non-crystalline Al<sub>2</sub>O<sub>3</sub>–MgO–SiO<sub>2</sub>–Ta<sub>2</sub>O<sub>5</sub> (19.5 mol% Al<sub>2</sub>O<sub>3</sub>, 34.9 mol% MgO, 30.9 mol% SiO<sub>2</sub>, 14.8 mol% Ta<sub>2</sub>O<sub>5</sub>); ML-r2SCAN (remark: a learned potential made the glass); formation energy E<sub>f</sub> -2.99 eV per atom
non-crystalline MgO–Al<sub>2</sub>O<sub>3</sub>–SiO<sub>2</sub> (66.3 mol% MgO, 20.5 mol% Al<sub>2</sub>O<sub>3</sub>, 13.3 mol% SiO<sub>2</sub>); ML-r2SCAN (remark: a learned potential made the glass); formation energy E<sub>f</sub> -2.96 eV per atom
non-crystalline SiO<sub>2</sub>–MgO–SrO–La<sub>2</sub>O<sub>3</sub> (63.9 mol% SiO<sub>2</sub>, 21.6 mol% MgO, 11.3 mol% SrO, 3.1 mol% La<sub>2</sub>O<sub>3</sub>); ML-r2SCAN (remark: a learned potential made the glass); formation energy E<sub>f</sub> -3.03 eV per atom
non-crystalline SiO<sub>2</sub>–Y<sub>2</sub>O<sub>3</sub> (81 mol% SiO<sub>2</sub>, 19 mol% Y<sub>2</sub>O<sub>3</sub>); ML-r2SCAN (remark: a learned potential made the glass); formation energy E<sub>f</sub> -3.19 eV per atom
non-crystalline Se<sub>61</sub>Ge<sub>25</sub>As<sub>14</sub>; ML-r2SCAN+D3 (remark: a learned potential made the glass); formation energy E<sub>f</sub> -0.13 eV per atom
amorphous Sb16Ge19Si12Te53; ML-r2SCAN+D3 (remark: a learned potential made the glass); formation energy E<sub>f</sub> 0.05 eV per atom
non-crystalline Te<sub>46</sub>Se<sub>29</sub>Ge<sub>15</sub>As<sub>10</sub>; ML-r2SCAN+D3 (remark: a learned potential made the glass); formation energy E<sub>f</sub> 0.01 eV per atom
non-crystalline MgO–SiO<sub>2</sub>–Al<sub>2</sub>O<sub>3</sub>–SrO (46.2 mol% MgO, 29.7 mol% SiO<sub>2</sub>, 9.9 mol% Al<sub>2</sub>O<sub>3</sub>, 14.3 mol% SrO); ML-r2SCAN (remark: a learned potential made the glass); formation energy E<sub>f</sub> -3.03 eV per atom
amorphous Sb21Ga29S50; ML-r2SCAN+D3 (remark: a learned potential made the glass); formation energy E<sub>f</sub> -0.47 eV per atom
non-crystalline Ti<sub>0.74</sub>Si<sub>0.26</sub>O<sub>1.41</sub>N<sub>0.4</sub>; ML-r2SCAN (remark: a learned potential made the glass); formation energy E<sub>f</sub> -2.44 eV per atom
non-crystalline Ta<sub>0.44</sub>Si<sub>0.36</sub>Y<sub>0.2</sub>O<sub>1.82</sub>N<sub>0.2</sub>; ML-r2SCAN (remark: a learned potential made the glass); formation energy E<sub>f</sub> -2.90 eV per atom
non-crystalline Si<sub>0.83</sub>La<sub>0.11</sub>Ti<sub>0.06</sub>O<sub>1.27</sub>N<sub>0.45</sub>; ML-r2SCAN (remark: a learned potential made the glass); formation energy E<sub>f</sub> -2.47 eV per atom
amorphous Se80Sc20 oxynitride with 20% N; ML-r2SCAN (remark: a learned potential made the glass); formation energy E<sub>f</sub> -1.63 eV per atom
non-crystalline S<sub>43</sub>As<sub>31</sub>Ge<sub>26</sub>; ML-r2SCAN+D3 (remark: a learned potential made the glass); formation energy E<sub>f</sub> -0.10 eV per atom
amorphous Si82Sr8Mg6Y4 oxide; ML-r2SCAN (remark: a learned potential made the glass); formation energy E<sub>f</sub> -2.99 eV per atom
non-crystalline Al<sub>2</sub>O<sub>3</sub>–Y<sub>2</sub>O<sub>3</sub>–SiO<sub>2</sub> (38.8 mol% Al<sub>2</sub>O<sub>3</sub>, 33.6 mol% Y<sub>2</sub>O<sub>3</sub>, 27.6 mol% SiO<sub>2</sub>); ML-r2SCAN (remark: a learned potential made the glass); formation energy E<sub>f</sub> -3.38 eV per atom